Estimates for ideal, clean interfaces

Crystal	Theory	Remark	Result
cubic Ir (111)/cubic Nb3Sn (111)	ML-estimated r²SCAN+rVV10	-	separation work 5.23 J m⁻²
Pm-3m BaZrO3(110) on P4mm BaTiO3(210)	ML-estimated r²SCAN+rVV10	-	separation work 1.54 J m⁻²
C15 HfMo2 (110)/cubic Cu3NbS4 (100)	ML-estimated r²SCAN+rVV10	this method failed a lab check: work of separation	separation work 2.85 J m⁻²
tetragonal RbN3 (001)/pyrite-type PtAs2 (100)	ML-estimated r²SCAN+rVV10	-	separation work 0.59 J m⁻²
fluorite-structured ThO2 (110) covered by Zn (0001)	ML-estimated r²SCAN+rVV10	this method failed a lab check: a work of adhesion's change between two substrates	ideal work of separation (W_sep) 0.83 J m⁻²
rhombohedral Sr3P2O8 (01-12)/pyrochlore Gd2Sn2O7 (110)	ML-estimated r²SCAN+rVV10	-	separation work 1.17 J m⁻²
delafossite PtCoO2 (0001)/1T-PtTe2 (0001)	ML-estimated r²SCAN+rVV10	-	separation work 2.91 J m⁻²
cubic YZn (100)/hexagonal GaN (10-10)	ML-estimated r²SCAN+rVV10	this method failed a lab check: work of separation	separation work 2.64 J m⁻²